ML-DFT-HSE06 gives the (001) face of Ni5O2(PO4)2 in P-1, #2 (from the bulk band edges) an E_vac − E_VBM of 7.10 eV. ML-DFT-HSE06 gives the (101) face of Sn2(BF4)F3 in Pnma, #62 (from the bulk band edges) an E_vac − E_VBM of 7.58 eV.